Neural-network predictions for real and hypothetical materials

formula; space group; case; functional; remark; result
HfAl5; P6322, no. 182; (21-30) face; ML-r2SCAN; -; work function 4.09 eV
TiCr2Ga10W3; I4/m, no. 87; -; ML-r2SCAN; -; energy of formation -0.05 eV per atom
La5Ag2Zn; I4/mcm, no. 140; -; ML-r2SCAN; -; bulk modulus 40.8 GPa
glassy (PbO)0.611(Lu2O3)0.278(La2O3)0.111; -; -; ML-r²SCAN with HSE06's shift; "a learned potential made the glass; this method failed a lab check"; estimated Tauc gap 2.84 eV
KCr2BiS2O14; I4, no. 79; pair of K_Bi and Bi_K antisite defects, charge: 0; ML-r2SCAN; -; energy to exchange two nearby atoms 0.90 eV
amorphous Ge15Ag6As75Se4; -; -; ML-r²SCAN+rVV10; a learned potential made the glass; formation energy 0.12 eV/atom
Y3MgAl16Pd6Pt2; Pnma, no. 62; -; ML-r2SCAN; -; shear modulus 63 GPa
amorphous Zr59Ge41 oxide; -; -; ML-r²SCAN+rVV10; a learned potential made the glass; Young's modulus 106 GPa